Estimates from a network trained on simulations for real and hypothetical materials

When InNb on amorphous ZrO2 is calculated with ML-r2SCAN meta-GGA (remark: a learned potential made the glass; this method failed a lab check), the effective work function is 4.03 eV. We ran ML-r2SCAN+rVV10 on the Ag2O(110) [Pn-3m]/ZnO(11-20) [P63mc] interface (remark: this method failed a lab check) and found that its work of separation is 1.24 J/m².